Estimated by a model fitted to DFT

CuPd(110)–TiAl-terminated Ti3AlC(001) (antiperovskite type) interface
functional: surrogate r2SCAN+rVV10
remark: this method has passed no lab check, and failed one on pairs that react
work of separation: 3.8 J m-2

Ti(0001) on YF3(111) (β-YF3 structure)
functional: surrogate r2SCAN+rVV10
remark: this method failed a lab check: a work of adhesion's change between two substrates
work of separation: 1.3 J m-2